| formula | symmetry | case | method | remark | estimated energy gap at the surface [eV] |
|---|---|---|---|---|---|
| CdIn4As4S | R3m | (11-20) surface | ML-r2SCAN+rVV10 | - | 0.17 |
| CuTb₂Si₄O₁₂ | P-1, no. 2 | (011) face | ML-r2SCAN meta-GGA | 4f levels left out | 1.60 |
| V₂CdO₄ | Pmma, no. 51 | (001) face | ML-r2SCAN+U | - | 0.72 |
| Cu2HgSiS4 | Pmn21 | (120) surface | ML-r2SCAN meta-GGA | - | 0.67 |
| Al₂NiO₄ | P4₁22, no. 91 | (001) face | ML-r2SCAN+U | - | 3.01 |
| CdAg₂GeTe₄ | I-42m, no. 121 | (101) face | ML-r2SCAN meta-GGA | - | 0.18 |
| 2H-AlAgO₂ | - | (10-10) face | ML-r2SCAN meta-GGA | - | 1.53 |
| Zn₂Cu₂Sr₃P₄ | P-3m1, no. 164 | (10-11) face | ML-r2SCAN meta-GGA | - | 0.14 |
| In₂Ag₂Te₃S | C2, no. 5 | (001) face | ML-r2SCAN+rVV10 | - | 0.58 |
| Mo₂La₂O₇ | Pnnm, no. 58 | (210) face | ML-r2SCAN+U | - | 1.00 |
| Ti(OH)4 | Fdd2 | (310) surface | ML-r2SCAN+U | - | 3.71 |
| Sr₄OI₆ | P6₃mc, no. 186 | (10-10) face | ML-r2SCAN+rVV10 | - | 4.06 |
| LiCaSb | P6₃mc, no. 186 | (10-10) face | ML-r2SCAN+rVV10 | - | 0.79 |
| Li2CrO4 | Fd-3m | (211) surface | ML-r2SCAN meta-GGA | - | 2.29 |
| MgBa₂O₂F₂ | I4/mmm, no. 139 | (101) face | ML-r2SCAN meta-GGA | - | 2.91 |
| Rb12Sc8Br27Cl9 | R-3c | (01-12) surface | ML-r2SCAN+rVV10 | - | 3.30 |
| Bi4Ta2O11 | P-1 | (011) surface | ML-r2SCAN meta-GGA | - | 3.26 |
| Sb2SeS2 | R-3m | (11-26) surface | ML-r2SCAN+rVV10 | - | 0.62 |
| HgCd4Se5 | R3m | (01-15) surface | ML-r2SCAN+rVV10 | - | 0.40 |
| K3NaV2O7 | C2/m | (31-1) surface | ML-r2SCAN meta-GGA | - | 3.56 |
| Zr₂CuKF₁₁ | P-1, no. 2 | (010) face | ML-r2SCAN meta-GGA | - | 1.43 |
| CuAlF5 | C2221 | (010) surface | ML-r2SCAN meta-GGA | - | 1.37 |
| ZnAg₂Br₄ | P2₁/c, no. 14 | (001) face | ML-r2SCAN+rVV10 | - | 2.30 |
| Ru₃Ba₄S₁₀ | Cmce, no. 64 | (001) face | ML-r2SCAN meta-GGA | - | 0.37 |
| VBiCa₂O₆ | Cmc2₁, no. 36 | (130) face | ML-r2SCAN meta-GGA | - | 3.16 |
| TiBa₃O₅ | P4/mmm, no. 123 | (110) face | ML-r2SCAN meta-GGA | - | 2.30 |
| SiO2 | Pbca | (010) surface | ML-r2SCAN meta-GGA | - | 4.78 |
| Li₂SiSe₃ | Cmc2₁, no. 36 | (112) face | ML-r2SCAN meta-GGA | - | 2.65 |
| Ga₂Sr₃P₄ | C2/c, no. 15 | (10-1) face | ML-r2SCAN meta-GGA | - | 1.43 |
| RbSbF₄ | P2₁3, no. 198 | (100) face | ML-r2SCAN meta-GGA | - | 5.30 |
| NdP5 | P21/m | (010) surface | ML-r2SCAN meta-GGA | 4f levels left out | 0.18 |
| CuBOS | I2₁2₁2₁, no. 24 | (012) face | ML-r2SCAN meta-GGA | - | 1.20 |